Estimated by a model fitted to DFT

## Fm-3m Au(100)/Fm-3m PbSe(100) interface
estimated r²SCAN+rVV10 results
remark: this method failed a lab check: work of separation
interfacial work of separation: 1.13 J/m2

## P4/mcc NbTe4(110)/Fm-3m Au(110) interface
estimated r²SCAN+rVV10 results
interfacial work of separation: 0.97 J/m2

## Ccce AuSn4(010)/Pm-3m SmRh(100) interface
estimated r²SCAN+rVV10 results
interfacial work of separation: 2.77 J/m2

## P4/mbm YB4(110)/Im-3m V(100) interface
estimated r²SCAN+rVV10 results
interfacial work of separation: 4.5 J/m2